Estimates, from a fitted model

Columns: ML-estimated volume per atom [Å³]; ML-estimated heat conductivity [W/(m K)]
Hf8N | 20.0, 12.5
As4CdMgSn2 | 27.5, 3.59
Tl3OsBr7 | 31.2, 0.401
Ca3LuTa2Ga3O14 | 12.38, 1.57
Cs2TlMo0.9S0.1F6 | 20.9, 0.76
Mn3NiO4 | 10.56, 7.1
TeH7C3S2O | 13.18, 1.81
Sr3Bi(SeO3)2O2Br | 17.44, 0.95